Estimated by a model fitted to DFT

1. film of orthorhombic SrN₆ (011) on orthorhombic LaYO₃ (100): estimated r2SCAN+rVV10 work of separation 1 J/m²
2. film of monoclinic TaSe₃ (001) on tetragonal BiOI (001): estimated r2SCAN+rVV10 (remark: this method failed a lab check: work of separation) work of separation 0.2 J/m²
3. film of cubic RuAl (110) on tetragonal Nb₃B₂ (100): estimated r2SCAN+rVV10 work of separation 4.9 J/m²
4. film of hexagonal SrIn₂P₂ (0001) on 3R-CuCrO₂ (1-102): estimated r2SCAN+rVV10 work of separation 1.1 J/m²
5. film of full-Heusler Co₂FeAl (110) on tetragonal NbPd₃ (112): estimated r2SCAN+rVV10 work of separation 4.3 J/m²
6. P-6m2 ZrTe(11-20) on Im-3m Mo(100): estimated r2SCAN+rVV10 work of separation 3.1 J/m²
7. Cu₂O (111) (cuprite structure)/V (110) interface: estimated r2SCAN+rVV10 (remark: this method failed a lab check: a work of adhesion's change between two substrates) work of separation 4.1 J/m²
8. film of high-temperature hexagonal BaAl₂O₄ (0001) on orthorhombic ScAlN₂ (100) [wurtzite (11-20)]: estimated r2SCAN+rVV10 work of separation 2.3 J/m²